Surrogate-model predictions

Compound	Space group	System	Theory	Remark	Result
monoclinic HfO2	-	substitutional Lu on the Hf sublattice paired with a Mg atom occupying a Hf site	ML-predicted HSE06	-	binding energy for E_F pinned at mid-gap -0.33 eV
diamond cubic Si	Fd-3m	Si vacancy next to a Na_i interstitial	surrogate HSE06	shallow levels aren't counted	ε(+1/0) − E_V 0.23 eV
4H-SiC	-	F occupying one C site directly beside the S_C substitutional defect	ML-predicted HSE06	-	energy lowering upon pairing, F_C(+1) + S_C(+1) → F_C–S_C(+2) 0.89 eV
wurtzite AlN	-	nearest-neighbor pair of a Na interstitial and a Be atom at an interstitial site	surrogate HSE06	shallow levels aren't counted	transition level above valence band (+3/+1) 3.17 eV
InGaZnO4	P2/m	I on the O site beside substitutional Ba on the In sublattice, an ordered alloy	ML-predicted HSE06	-	equilibrium binding energy at the conduction band's bottom 0.69 eV
β-Ga2O3	-	complex of Nb replacing a Ga atom and a Li atom at an interstitial site	ML-predicted HSE06	shallow levels aren't counted	ε(+3/+2) − E_V 2.46 eV
zinc-blende GaP	-	Mo_i with charge 0	estimated HSE06	-	diffusion barrier 1.31 eV
hexagonal La2O3	P-3m1	vacancy on the La sublattice next to Te substituting for O	ML-estimated HSE06	-	binding energy, neutral complex from neutral partners 5 eV
zinc-blende GaSb	-	Si on the Sb site next to substitutional Y on the Ga sublattice	surrogate HSE06	-	complex binding energy, Si_Sb(-1) + Y_Ga(0) → Si_Sb–Y_Ga(-1) 0.13 eV
ZB InP	-	La_In-P_In pair	ML-predicted HSE06	-	binding energy at E_F = mid-gap 0.26 eV
tetragonal SrTiO3	I4/mcm	nearest-neighbor pair of a N interstitial and a Sn_Sr substitution	ML-predicted HSE06	-	binding energy (positive if they attract) (between neutral defects) 0.89 eV
sphalerite (ZnS)	-	Ta on Zn's site next to interstitial Li	surrogate HSE06	shallow levels aren't counted	E(+2/+1) − E_VBM 2.29 eV
α-quartz SiO2	P3221	Sn in place of one Si atom beside Be in place of one Si atom	ML-predicted HSE06	-	defect-pair binding energy for Be_Si(+1) + Sn_Si(0) → Be_Si–Sn_Si(+1) 0.65 eV
rutile SnO2	-	nearest-neighbor pair of W substituting for Sn and Sn replacing an O atom	ML-estimated HSE06	-	reaction energy gain for Sn_O(+4) + W_Sn(+2) → Sn_O–W_Sn(+6) -1.91 eV
monoclinic ZrO2	P21/c	Ba on Zr's site next to Ge on Zr's site	ML-predicted HSE06	-	binding energy for Ba_Zr(-2) + Ge_Zr(0) → Ba_Zr–Ge_Zr(-2) 0.92 eV
theta-Al2O3	-	Te_O-Te_O complex	ML-estimated HSE06	shallow levels aren't counted	transition level for +4/+3 relative to the VBM 0.75 eV
zircon-type ZrSiO4	-	C in place of one Si atom paired with a K atom occupying a Zr site	surrogate HSE06	shallow levels aren't counted	transition level above valence band (0/-1) 1.18 eV
wurtzite BeO	-	substitutional B on the Be sublattice paired with substitutional Si on the O sublattice	ML-HSE06	shallow levels aren't counted	position of the +7/+5 level above the VBM 0.64 eV
sinoite (Si2N2O)	-	nearest-neighbour pair of a single K atom replacing Si and Mg occupying one Si site	estimated HSE06	shallow levels aren't counted	transition level for 0/-1 relative to the VBM 1.53 eV
bulk hexagonal BN	-	nearest-neighbor pair of substitutional Si on the B sublattice and substitutional N on the B sublattice	estimated HSE06	-	binding energy of the complex formed via N_B(+1) + Si_B(+1) → N_B–Si_B(+2) -0.76 eV
diamond-cubic Ge	-	Be atom at an interstitial site next to a Fe interstitial	ML-estimated HSE06	shallow levels aren't counted	transition level above valence band (+1/0) 0.55 eV
CaF2	Fm-3m	Al on Ca's site next to Zr on Ca's site	ML-estimated HSE06	shallow levels aren't counted	thermodynamic +2/+1 level above the valence band 7.21 eV
cubic BAs	F-43m	interstitial fluorine beside nitrogen replacing an arsenic atom	surrogate HSE06	-	charge-conserving binding energy for N_As(0) + F_i(+1) → N_As–F_i(+1) 1.06 eV
bixbyite Sc2O3	-	Cl-on-O substitution and an extra N atom between lattice sites side by side	surrogate HSE06	-	binding energy, neutral complex from neutral partners 3.07 eV
wurtzite GaN	-	F atom occupying a N site next to a Ga_i interstitial	ML-HSE06	-	pair binding energy at total charge -1 2.03 eV
anatase TiO2	I41/amd	B substituting for Ti with the Si-on-Ti substitution as its nearest neighbour	ML-estimated HSE06	shallow levels aren't counted	location of ε(0/-1) above the valence band edge 0.98 eV
zinc-blende GaAs	F-43m	Fe atom at an interstitial site beside Si at an As site	ML-estimated HSE06	shallow levels aren't counted	0/-1 ionization level above the VBM 1.14 eV
litharge-type SnO	-	complex of Hf in place of one Sn atom and a Co interstitial	estimated HSE06	-	binding energy of the complex formed via Hf_Sn(0) + Co_i(+2) → Hf_Sn–Co_i(+2) 0.17 eV
rhombohedral LaAlO3	-	Al on La's site next to a vacancy of Al	ML-estimated HSE06	shallow levels aren't counted	energy of the +2/+1 transition above the valence band top 0.54 eV
diamond	-	O-on-C substitution paired with Co at an interstitial site at nearest-neighbour distance	ML-predicted HSE06	shallow levels aren't counted	0/-1 level, VBM-referenced 3.16 eV
beta-Si3N4	-	single Ga atom replacing Si next to the P-on-Si substitution	ML-HSE06	-	binding energy for Ga_Si(0) + P_Si(+1) → Ga_Si–P_Si(+1) 0.27 eV
Hf0.5Zr0.5O2 in hafnia's polar orthorhombic form, with Hf and Zr in alternate (001) planes	-	Li_Zr substitution beside a Ca atom occupying a Hf site	ML-HSE06	shallow levels aren't counted	energy of the -3/-5 transition above the valence band top 2.18 eV